ML estimates for known or invented materials.

Si₀.₆Al₀.₂₅B₀.₁₅O₁.₀₆N₀.₅ glass by ML-r2SCAN+rVV10 (remark: a learned potential made the glass) → density 2.60 g/cm³
La₂O₃-SiO₂ glass (molar ratio 62.6:37.4) by ML-r2SCAN+rVV10 (remark: a learned potential made the glass) → density 5.65 g/cm³
Se₅₉Ge₂₆Te₁₅ glass by ML-r2SCAN+rVV10 (remark: a learned potential made the glass) → density 4.39 g/cm³
SiO₂-B₂O₃-P₂O₅ glass (molar ratio 90.1:6:3.8) by ML-r2SCAN+rVV10 (remark: a learned potential made the glass) → density 2.19 g/cm³
Al₂O₃-HfO₂-SiO₂-ZnO glass (molar ratio 70.9:13.7:10.3:5.1) by ML-r2SCAN+rVV10 (remark: a learned potential made the glass) → density 3.86 g/cm³
Al₂O₃-Ta₂O₅-SiO₂ glass (molar ratio 85.4:8.7:5.8) by ML-r2SCAN+rVV10 (remark: a learned potential made the glass) → density 3.85 g/cm³
amorphous Bi69Ga22Pb9 oxide by ML-r2SCAN+rVV10 (remark: a learned potential made the glass) → density 7.80 g/cm³
amorphous Mg54Zr34Ni12 oxide by ML-r2SCAN+rVV10 (remark: a learned potential made the glass) → density 4.33 g/cm³
MgO-SiO₂-HfO₂-WO₃ glass (molar ratio 58:24:11:7) by ML-r2SCAN+rVV10 (remark: a learned potential made the glass) → density 4.33 g/cm³
glassy Mo₅₄B₂₅Co₁₁Ta₁₀ by ML-DFT-r2SCAN (remark: a learned potential made the glass) → density 10.08 g/cm³
amorphous Fe33Ca40B19Zr8 by ML-DFT-r2SCAN (remark: a learned potential made the glass) → density 3.28 g/cm³
Si₀.₅₅Y₀.₃₄Al₀.₁₁O₁.₁₈N₀.₃₉ glass by ML-r2SCAN+rVV10 (remark: a learned potential made the glass) → density 3.69 g/cm³
SiO₂-In₂O₃ glass (molar ratio 86.4:13.6) by ML-r2SCAN+rVV10 (remark: a learned potential made the glass) → density 3.19 g/cm³
amorphous Fe62Hf18Co17Si3 by ML-DFT-r2SCAN (remark: a learned potential made the glass) → density 9.65 g/cm³
amorphous Ge29Sn16S55 by ML-r2SCAN+rVV10 (remark: a learned potential made the glass) → density 3.83 g/cm³
Al₀.₈Si₀.₂O₁.₂N₀.₂₆ glass by ML-r2SCAN+rVV10 (remark: a learned potential made the glass) → density 3.04 g/cm³